Surrogate-model predictions

crystal	space group	case	functional	result
2H-MoS2	-	nearest-neighbor pair of substitutional Li on the Mo sublattice and a Ga atom occupying a S site	surrogate HSE06	binding energy (positive if they attract) (Ga_S(+1) + Li_Mo(0) → Ga_S–Li_Mo(+1)) 2.35 eV
4H-SiC	P63mc	interstitial N adjacent to Br substituting for C	estimated HSE06	binding energy (positive if they attract) (between neutral defects) 1.87 eV
monoclinic ZrO2	-	single Al atom replacing Zr in the first coordination shell of one Zn atom in place of a host Zr atom	surrogate HSE06	binding energy for E_F pinned at the conduction band's bottom -0.03 eV
bixbyite In2O3	Ia-3	Sc on In's site next to interstitial Li	ML-HSE06	binding energy in the neutral charge state 0.1 eV